Surrogate-model predictions

With ML-predicted HSE06, we obtain for Mg on Si's site next to interstitial Cl in 4H-SiC in P63mc a binding energy (positive if they attract) (between neutral defects) of 4.06 eV.

With ML-HSE06, we obtain for Zn on Ga's site next to interstitial N in InGaZnO4 in P2/m (an ordered alloy) a pair binding energy at total charge -1 of 0.15 eV.

With ML-predicted HSE06, we obtain for the As_O-Sr_Hf pair in monoclinic HfO2 in P21/c a charge-conserving binding energy for As_O(0) + Sr_Hf(-2) → As_O–Sr_Hf(-2) of 0.47 eV.

Calculations on a complex of Mo substituting for Ga and a H atom at an interstitial site in β-Ga2O3 with ML-predicted HSE06 yield a binding energy (positive if they attract) (Mo_Ga(0) + H_i(+1) → Mo_Ga–H_i(+1)) of 0.1 eV.

Calculations on the nearest-neighbour configuration of the Al vacancy and the C_O substitutional defect in rhombohedral LaAlO3 in R-3c with ML-predicted HSE06 yield a binding energy (positive if they attract) (C_O(+2) + v_Al(-3) → C_O–v_Al(-1)) of 2.62 eV.

Calculations on a nearest-neighbor pair of interstitial O and an extra, interstitial Cu atom in α-Al2O3 in R-3c with ML-estimated HSE06 yield a binding energy (positive if they attract) (Cu_i(+2) + O_i(+1) → Cu_i–O_i(+3)) of -0.05 eV.

With estimated HSE06, we obtain for substitutional Si on the Ti site as a nearest neighbour of substitutional Si on the Ti site in rutile TiO2 in P42/mnm a stabilization energy of the pair in Si_Ti(0) + Si_Ti(+1) → Si_Ti–Si_Ti(+1) of 0.22 eV.

Calculations on a complex of In at a Ge site and Te in place of one Ge atom in germanium with ML-HSE06 yield a binding energy, neutral complex from neutral partners of 1.63 eV.

Calculations on substitutional Si on the Hf site with substitutional Be on the Hf site as its nearest neighbour in Hf0.5Zr0.5O2 in hafnia's polar orthorhombic form, with Hf and Zr in alternate (001) planes with estimated HSE06 yield a binding energy (positive if they attract) (Be_Hf(-2) + Si_Hf(0) → Be_Hf–Si_Hf(-2)) of 0.76 eV.

Calculations on the Y_Ga-Li_i pair in wurtzite GaN with ML-predicted HSE06 yield an energy released by the reaction Y_Ga(0) + Li_i(+1) → Y_Ga–Li_i(+1) of 0.11 eV.

Calculations on a single O atom replacing Te next to In on the Cd sublattice in sphalerite-type CdTe with ML-HSE06 yield a binding energy of the neutral pair of 0.08 eV.

Calculations on substitutional calcium on the silicon sublattice next to interstitial lithium in alpha-quartz SiO2 in P3221 with surrogate HSE06 yield a defect-pair binding energy for Ca_Si(0) + Li_i(+1) → Ca_Si–Li_i(+1) of 1.08 eV.

With ML-estimated HSE06, we obtain for a B_Zr substitution next to a vacant O site in m-ZrO2 a binding energy associated with B_Zr(0) + v_O(+2) → B_Zr–v_O(+2) of 1.36 eV.

Calculations on nitrogen substituting for silicon next to a Co_i interstitial in Si-I with estimated HSE06 yield an energy released by the reaction N_Si(-1) + Co_i(+1) → N_Si–Co_i(0) of 1.57 eV.

Calculations on a nearest-neighbor pair of a nickel interstitial and interstitial chlorine in 2H-WS2 in P63/mmc with estimated HSE06 yield a pair binding energy for a Fermi level at mid-gap of 0.3 eV.

Calculations on Be on Si's site next to C on N's site in β-Si3N4 in P63/m with ML-HSE06 yield a complex binding energy, Be_Si(0) + C_N(+1) → Be_Si–C_N(+1) of 2.33 eV.

Calculations on the V_As-Cl_i pair in zinc-blende GaAs in F-43m with ML-predicted HSE06 yield a pair binding energy (v_As(+1) + Cl_i(+1) → v_As–Cl_i(+2)) of 1.59 eV.

With ML-estimated HSE06, we obtain for the 1NN complex of one Mn atom in place of a host In atom with a single P atom replacing In in In0.5Ga0.5As, with In and Ga in alternate (001) planes (the real alloy is mostly random) a E_B (neutral) of 0.89 eV.

Calculations on the Si_Sb-O_i pair in zinc-blende GaSb with ML-estimated HSE06 yield a binding energy (positive if they attract) (between neutral defects) of 0.48 eV.

With surrogate HSE06, we obtain for substitutional Hf on the Zn sublattice paired with Ti replacing a Zn atom in zinc-blende ZnS an energy gain upon Hf_Zn(+2) + Ti_Zn(0) → Hf_Zn–Ti_Zn(+2) of 0.35 eV.

Calculations on In substituting for Si as a nearest neighbour of Pd on the Ge sublattice in SiGe, ordered as zinc blende (the real alloy is random) with ML-predicted HSE06 yield a binding energy (positive if they attract) (between neutral defects) of 0.88 eV.

Calculations on a complex of substitutional Ba on the Ge sublattice and K at a Ge site in rutile GeO2 in P42/mnm with ML-estimated HSE06 yield an energy lowering upon pairing, Ba_Ge(0) + K_Ge(-1) → Ba_Ge–K_Ge(-1) of 2.61 eV.

Calculations on the Y_B-Li_i pair in h-BN with estimated HSE06 yield a reaction energy gain for Y_B(0) + Li_i(-1) → Y_B–Li_i(-1) of 2.24 eV.

Calculations on Li on In's site next to Si on In's site in zinc-blende InP with ML-HSE06 yield a fixed-charge binding energy (q = -1) of 0.62 eV.